A fitted model's guesses for possibly hypothetical materials:

According to ML-r²SCANh, Zn3As2 in I-42m has an ion-clamped dielectric constant of 13.7.

According to ML-HSE06, tetragonal CsCuGeS$_{4}$ in P4$_{2}$/mnm has an ion-clamped dielectric constant of 4.08.

At the ML-r2SCAN level, TeO3 in P63/mmc shows an ion-clamped dielectric constant of 4.20.

According to ML-r2SCAN, monoclinic V$_{2}$CdCu$_{2}$O$_{8}$ in C2/c has an ion-clamped dielectric constant of 4.89.

At the ML-r2SCAN level, tetragonal NaTa$_{2}$AgSn$_{2}$O$_{10}$ in P-42m shows an ion-clamped dielectric constant of 4.10.

According to ML-r2SCAN, YNiO2 in C2/m has an ion-clamped dielectric constant of 5.08.

At the ML-r2SCAN level, orthorhombic La$_{3}$CuO$_{2}$S$_{3}$ in Pnma shows an ε$_{∞}$ (r2SCAN) of 6.79.

According to ML-r2SCAN, triclinic Lu$_{3}$MgCu$_{3}$Pb$_{4}$S$_{11}$ in P1 has an ε$_{∞}$ (r2SCAN) of 8.8.

At the ML-r2SCAN level, Li4Hg2P2Se in P-3m1 shows an ε$_{∞}$ (r2SCAN) of 8.3.

At the ML-HSE06 level, orthorhombic CuGa$_{2}$O(SeO$_{3}$)$_{3}$ in Pmna shows an ion-clamped dielectric constant of 3.46.

According to ML-HSE06, on the structure from r²SCAN, HfSnS4 in P2/c has an ion-clamped dielectric constant from the HSE06 hybrid functional of 7.12.

At the ML-r2SCAN level, tetragonal NbO(AsO$_{4}$) in P4/mcc shows an ion-clamped dielectric constant of 3.95.

At the ML-HSE06 level, tetragonal ZnF$_{2}$ in P4$_{2}$/mnm shows an ion-clamped dielectric constant of 2.28.

According to ML-HSE06, on the structure from r²SCAN+U, monoclinic FeNbO$_{4}$ in C2/m has an ion-clamped dielectric constant of 4.69.

At the ML-r²SCANh level, Li2Hf2Cu2PbO8 in Pm-3m shows an ion-clamped dielectric constant of 4.96.

According to ML-r2SCAN, trigonal YMgAuO$_{3}$ in P3m1 has an ion-clamped dielectric constant of 4.87.

At the ML-r²SCAN and r²SCAN+rVV10 level, orthorhombic Cs$_{2}$CuVS$_{4}$ in Fddd shows an ion-clamped dielectric constant of 4.46.

At the ML-r2SCAN level, triclinic Cs$_{11}$La$_{13}$N$_{2}$Se$_{3}$Te$_{20}$ in P1 shows an ε$_{∞}$ (r2SCAN) of 5.55.

At the ML-r2SCAN level, trigonal Ba$_{3}$Sn$_{3}$Sb$_{2}$I$_{12}$ in P3m1 shows an ε$_{∞}$ (r2SCAN) of 6.94.

According to ML-r²SCAN and r²SCAN+rVV10, triclinic Ba$_{2}$Na$_{2}$Mg$_{4}$Cl$_{7}$F$_{7}$ in P-1 has an ion-clamped dielectric constant of 2.56.

According to ML-r²SCAN and HSE06, cubic TlPdF$_{3}$ in Pm-3m has an ion-clamped dielectric constant of 3.77.

At the ML-r2SCAN level, trigonal BaPdSnF$_{6}$ in P3 shows an ion-clamped dielectric constant of 3.01.

According to ML-r²SCANh, triclinic TiGaSb$_{2}$AuO$_{10}$ in P-1 has an ion-clamped dielectric constant of 4.74.

At the ML-HSE06, on the structure from r²SCAN+U level, monoclinic Li$_{3}$Ta$_{2}$NbGa$_{3}$Bi$_{3}$O$_{18}$ in C2 shows an ion-clamped dielectric constant of 4.55.